# ML estimates (not calculations)

Compound	Symmetry	Functional	Remark	Highest-frequency Γ mode without LO–TO splitting [cm-1]
GaLuO3	No. 12	ML-DFT-HSE06	without LO-TO splitting	745
K2Nb4O11	No. 1	ML-DFT-r2SCAN	without LO-TO splitting	914
HoPt4As2	No. 136	ML-DFT-r2SCAN	without LO-TO splitting	239
CoGaWO6	No. 15	ML-r²SCAN+U	without LO-TO splitting	835
Mg2Ga3FeCoIr2Rh3	F-43m	ML-DFT-r2SCAN	without LO-TO splitting	291
MgCrVSe4	No. 74	ML-DFT-r2SCAN	without LO-TO splitting	310
TaCuAg2Te4	Fmm2	ML-r²SCANh	without LO-TO splitting	216
ordered Sr1.75Ca0.25Sn	No. 62	ML-DFT-r2SCAN	without LO-TO splitting	172
Cs4InSn2Bi	No. 15	ML-DFT-r2SCAN	without LO-TO splitting	184
Li2Zr3Pt2MnIn3	No. 119	ML-HSEsol	without LO-TO splitting	385
Er3O4Cl	No. 63	ML-DFT-r2SCAN	without LO-TO splitting	630
CdZn(AsO4)(OH)	No. 62	ML-r²SCAN+U	without LO-TO splitting	3617
LaAu2O4	No. 15	ML-DFT-r2SCAN	without LO-TO splitting	616
Th5N6H2	No. 166	ML-DFT-r2SCAN	without LO-TO splitting	1121
K2NiF4-type Ba2ZrS4	-	ML-r²SCAN+rVV10	without LO-TO splitting	358
PTO	No. 221	ML-r²SCANh	without LO-TO splitting	474
CaHgSe2	No. 227	ML-r²SCANh	without LO-TO splitting	208
Dy2Co(SO4)2(TeO3)2	No. 2	ML-r²SCAN+U	without LO-TO splitting	1183
Fr2CsNiBr6	P-3m1	ML-r²SCAN+U+rVV10	without LO-TO splitting	225
C5H5As2LiO4	No. 2	ML-r²SCAN+rVV10	without LO-TO splitting	3204
NaAlFe4Ge2O12	Pna21	ML-DFT-r2SCAN	without LO-TO splitting	863
Li3P11	Cm	ML-DFT-r2SCAN	without LO-TO splitting	508
Al3SnGe3O11	P21	ML-DFT-HSE06	without LO-TO splitting	940
Sr5Mg7Cu2Pd6	No. 115	ML-DFT-r2SCAN	without LO-TO splitting	262
Pr2CoSnO6	No. 14	ML-r²SCAN+U	without LO-TO splitting	642
Ba2Sr3Co3F18	No. 7	ML-r²SCAN+U	without LO-TO splitting	556
LiLaO2	No. 4	ML-DFT-HSE06	without LO-TO splitting	606
Cu2In2S5	No. 62	ML-DFT-r2SCAN	without LO-TO splitting	362
NaAg7Sb16Te6O42	P21/c	ML-DFT-r2SCAN	without LO-TO splitting	781
Ba9MoS2O18	No. 119	ML-HSEsol	without LO-TO splitting	1014
NaAl4Ga2SbO11	No. 14	ML-PBEsol+U	without LO-TO splitting	939
BiZnVO5	P21/c	ML-PBEsol+U	without LO-TO splitting	900